Estimates for ideal, clean interfaces

ML-estimated r²SCAN+rVV10 run on Ir2Si (001) (Pnma)/lanthanum (0001) (P6_3/mmc) junction finished: work of interfacial separation = 3.9 J m-2